# Learned estimates of DFT results for possibly hypothetical materials

crystal & functional & unrelaxed work of separation [J/m²] \\
\hline
Cr (100)/1L-SnSe$_2$ junction & ML-r2SCAN+rVV10 & 6.79 \\
monolayer GaTe on As(01-12) & ML-r2SCAN+rVV10 & 0.28 \\
Td-WTe$_2$/1L-HfS$_2$ junction & ML-r2SCAN+rVV10 & 0.25 \\
monolayer Bi2Te3 on NbC(100) & ML-r2SCAN+rVV10 & 0.61 \\
monolayer GeSe on Ag(111) & ML-r2SCAN+rVV10 & 0.88 \\
Ti (10$\bar{1}$1)/1L-Bi$_2$Se$_3$ junction & ML-r2SCAN+rVV10 & 5.96 \\
IrTe$_2$/1L-WS$_2$ junction & ML-r2SCAN+rVV10 & 0.30 \\
monolayer GaS on Y(0001) & ML-r2SCAN+rVV10 & 5.50 \\
Ti (10$\bar{1}$1)/1L-MoSSe (S side down) junction & ML-r2SCAN+rVV10 & 4.20 \\
Cu (100)/1L-SnSe$_2$ junction & ML-r2SCAN+rVV10 & 3.07 \\
Hf (0001)/1L-MoSe$_2$ junction & ML-r2SCAN+rVV10 & 2.11 \\
NiSi$_2$ (110)/1L-HfS$_2$ junction & ML-r2SCAN+rVV10 & 0.36 \\
As (0001)/1L-SnS$_2$ junction & ML-r2SCAN+rVV10 & 0.30 \\
monolayer GaS on HfTe2 & ML-r2SCAN+rVV10 & 0.22 \\
W (110)/1L-BiOI junction & ML-r2SCAN+rVV10 & 0.79 \\
monolayer PdSe2 on Mg(0001) & ML-r2SCAN+rVV10 & 3.45 \\
Ag (100)/1L-GaSe junction & ML-r2SCAN+rVV10 & 0.52 \\
PdTe$_2$/1L-SnSe junction & ML-r2SCAN+rVV10 & 0.43 \\
monolayer Bi2Se3 on ZrC(100) & ML-r2SCAN+rVV10 & 0.57 \\
Td-MoTe$_2$/1L-α-In$_2$Se$_3$ (tetrahedral In down) junction & ML-r2SCAN+rVV10 & 0.24 \\
monolayer Sb2Te3 on NiSi2(110) & ML-r2SCAN+rVV10 & 0.56 \\
CoSi$_2$ (111)/1L-WS$_2$ junction & ML-r2SCAN+rVV10 & 0.36 \\
monolayer WSe2 on VN(100) & ML-r2SCAN+rVV10 & 0.53 \\
PtTe/1L-MoS$_2$ junction & ML-r2SCAN+rVV10 & 0.33 \\